ML estimates.

Calculations on Hf5Mn17Si4Ni2 in R-3m with ML-r²SCAN yield a visible transmittance T_vis at a film thickness of 10 nm of 20.4 %.